Estimated by a model fitted to DFT

YF3 (Pnma), migration of interstitial germanium, orthorhombic, charge +4
functional: ML-predicted HSE06
energy barrier for diffusion (excluding formation): 2.04 eV

α-Al2O3 (R-3c), nearest-neighbor pair of F in place of one O atom and Be replacing an Al atom
functional: ML-predicted HSE06
binding energy (positive if they attract) (Be_Al(-1) + F_O(-1) → Be_Al–F_O(-2)): 0.14 eV